Estimates, from a fitted model

For each compound: ML-estimated thermal conductivity [W/(cm K)]; ML-estimated melting point T_m [K]; ML-estimated highest phonon frequency [cm⁻¹]
Pb₀.₇₁Sn₀.₂₉S | 0.0069, 1118, 166
NaSmTi₂O₆ | 0.0190, 1890, 836
BClO [P4/nmm] | 0.059, 400, 1569
Dy₃Al₅O₁₂ | 0.092, 2236, 873
Mn2CoO5 | 0.0485, 1630, 705
tetragonal CeSrInSe₄ [No. 139] | 0.0093, 1490, 228
SrFGeHoS₃ | 0.0103, 1419, 380
AgNdSeO | 0.0169, 1662, 410
Ga0.05Fe0.95Zn0.4Co1.4O4 | 0.072, 1646, 677
orthorhombic La₂SeO₆ [No. 19] | 0.0297, 1843, 850
Ag₃NbO₂.₉₁Te₁.₀₉ | 0.0067, 1091, 670
BaFe₁.₈₉Ni₀.₁₁As₂ | 0.0220, 1524, 269
Cu₁₂Mn₂Nb | 0.304, 1247, 280
SnGaTe₃ | 0.0074, 835, 241
Nb₀.₉₃Hf₀.₀₇As | 0.063, 2099, 286
HfNiSb | 0.110, 1785, 236